The tabulated ML-estimated forbidden gap of C0.95O0.05 is 2.70 eV. The tabulated ML-estimated transverse sound velocity of KCeTe2 is 1.67 km/s. The tabulated ML-estimated Debye temperature θ_D of Gd2.4Nd0.6Cu6Bi5 is 193 K. The tabulated ML-estimated highest zone-centre phonon frequency of NaNd3Al4H22 is 1661 cm-1. The tabulated ML-estimated thermal conductivity of SnZn2S4 is 3.77 W m⁻¹ K⁻¹. The tabulated ML-estimated forbidden gap of Cu1.85Hg0.0066Zn0.6534Cd0.44SnS4.1 is 1.24 eV. The tabulated ML-estimated forbidden gap of Cs2TeBr4Cl2 is 2.26 eV. The tabulated ML-estimated elastic constant C11 of EuGa8Fe4 is 216 gigapascals. The tabulated ML-estimated Young modulus of Ni2C3 is 264 gigapascals. The tabulated ML-estimated forbidden gap of Cu2CdGeS3.39Se0.61 is 1.91 eV. The tabulated ML-estimated lattice thermal conductivity κ_L of TiSTe is 3.31 W/(m K). The tabulated ML-estimated melting point of CuIrF6 is 809 kelvin. The tabulated ML-estimated Debye temperature θ_D of AsPtSc (F-43m) is 269 K. The tabulated ML-estimated forbidden gap of Li2TeMoSe6 is 1.59 eV. The tabulated ML-estimated bulk modulus B of NdYO3 is 145 GPa. The tabulated ML-estimated Debye temperature θ_D of Mo5P1.77B1.23 is 485 K.